Estimated by a model fitted to DFT

Q: What does estimated HSE06 give for a nearest-neighbor pair of a N interstitial and an extra, interstitial Fe atom in m-HfO2?
A: The fixed-charge binding energy for Fe_i(0) + N_i(-1) → Fe_i–N_i(-1) is 1.17 eV.